# Output of a DFT surrogate for possibly hypothetical materials (not first-principles results)

crystal, space group, system, theory, remark, result
Li1 P1 Se2, "P212121, #19", -, ML-r2SCAN, -, ε(0) 10.8
BaSi2C8Se, P212121, -, ML-r2SCAN, without LO-TO splitting, highest phonon wavenumber at q = 0 (without LO–TO splitting) 1616 cm-1
Cr3 Pb2 Pd1 Se8, "R-3m, #166", -, ML-r2SCAN, without LO-TO splitting, highest phonon wavenumber at q = 0 (without LO–TO splitting) 251 cm-1
C3 Na3 O9 Y1(110) surface, "Ama2, #40", from the bulk band edges, ML-r2SCAN, -, E_vac − E_VBM 6.32 eV
C8H20N6NiS2, "P-1, #2", -, ML-r²SCAN+rVV10, -, m_e* 11.9 m_0
P-3m1 TiSe2(0001) on Fm-3m PbS(111), -, -, ML-r²SCAN+rVV10 with HSE06 band edges, this method failed a lab check, n-type barrier height 0.70 eV
ReO3-type AlF3, -, Nb_Al center, ML-r²SCAN with HSE06 band edges, further charges may be stable, acceptor ionization energy (0/-) 8.50 eV
a-Fe40Co30P30, -, -, ML-r2SCAN, a learned potential made the glass, mass density (ρ) 7.19 g/cm^3
melt-quenched amorphous Sn5Ge72Si10S13, -, -, ML-r²SCAN+rVV10, a learned potential made the glass, mass density (ρ) 4.75 g/cm^3
largely disordered AuBa/a-HfSiO4 gate stack, -, -, ML-r2SCAN, a learned potential made the glass, unrelaxed work of separation 2.11 J/m^2
Lu2 Se3, "R-3c, #167", "Se_Lu–Lu_Se double antisite, charge: 0", ML-r²SCAN+rVV10, -, total energy change on exchanging the positions of two nearby atoms 7.46 eV
Ba2Co3SiMo4Pt2, Pmc21, -, ML-r²SCAN+rVV10, -, shear modulus 40.4 GPa